Surrogate-model predictions

formula; method; work of separation [J/m²]
RuO₂(100)/Hf₃AlN(010) interface; ML-r2SCAN+rVV10; 5.73